* Tl(0001)/BaS3(100) interface: ML-r²SCAN+rVV10 with HSE06 band edges (remark: this method failed a lab check) barrier height ΦBn 0.7 eV